UMoO6 (uranyl molybdate) (No. 1) was studied in ML-r2SCAN+U, where its electronic permittivity equals 4.38. Within ML-r²SCAN, RaMg2Hf2O7 (P-4m2) is found to have an electronic permittivity of 3.82. Within ML-r2SCAN+U and HSE06, MgCoF<sub>5</sub> (C2/c, no. 15) is found to have an electronic permittivity of 2.32. Within ML-r2SCAN and PBEsol, GdLa<sub>2</sub>O<sub>4</sub>H (P4/mmm, no. 123) is found to have an electronic permittivity of 5.06. Within ML-r²SCAN, BF<sub>3</sub> (P4/nmm, no. 129) is found to have an electronic permittivity by r2SCAN of 1.86. Within ML-r²SCAN, AlAsF<sub>6</sub> (R-3, no. 148) is found to have an electronic permittivity of 2.41. RbB<sub>4</sub>S<sub>7</sub> (Pmn2<sub>1</sub>, no. 31) was studied in ML-HSE, where its electronic permittivity equals 5.23. Within ML-HSE, Y(MnO<sub>3</sub>)F (P2<sub>1</sub>/m, no. 11) is found to have an electronic permittivity of 4.47. NaTaN2 (I-42d) was studied in ML-HSE, where its electronic permittivity equals 4.84. Within ML-HSE, Zn<sub>4</sub>Te<sub>3</sub>S (P-43m, no. 215) is found to have an electronic permittivity of 6.88. Within ML-HSE, Sr(SiON)<sub>2</sub> (C2/c, no. 15) is found to have an electronic permittivity of 3.29. Within ML-HSE, CsPbMoF<sub>6</sub> (Imma, no. 74) is found to have an electronic permittivity of 2.50. ZnGaAlO<sub>4</sub> (P4<sub>1</sub>22, no. 91) was studied in ML-HSE, where its electronic permittivity equals 3.39. Within ML-r²SCAN, FrCs2P6I3O24 (C2/c) is found to have an electronic permittivity of 2.88. Within ML-r2SCANh, Ti2PtO6 (C2) is found to have an electronic permittivity of 6.75. Within ML-r2SCAN+U and HSE06, RaVSi2O7 (I4/mmm) is found to have an electronic permittivity of 3.00. AgMg<sub>2</sub>AlSe<sub>4</sub> (I-42m, no. 121) was studied in ML-r2SCAN and r2SCAN+rVV10, where its electronic permittivity equals 5.08. Within ML-HSEsol, RhSiTe (P21/c) is found to have an electronic permittivity of 18.0. La<sub>4</sub>C<sub>3</sub> (I-43d, no. 220) was studied in ML-r²SCAN, where its electronic permittivity by r2SCAN equals 15.8. Within ML-HSE, WO(SeO<sub>4</sub>)<sub>2</sub> (P2<sub>1</sub>/c, no. 14) is found to have an electronic permittivity of 3.11. Cs2VF6 (Cmcm) was studied in ML-HSE, where its electronic permittivity equals 2.26. Within ML-r2SCAN+U and HSE06, La<sub>4</sub>Cr<sub>2</sub>O<sub>9</sub> (P-3c1, no. 165) is found to have an electronic permittivity of 4.40. La3Ga5SnO14 (P3) was studied in ML-r²SCAN, where its electronic permittivity equals 3.88. Mn<sub>4</sub>As<sub>6</sub>ON<sub>12</sub> (I-43m, no. 217) was studied in ML-r2SCAN and HSE06, where its electronic permittivity equals 5.00.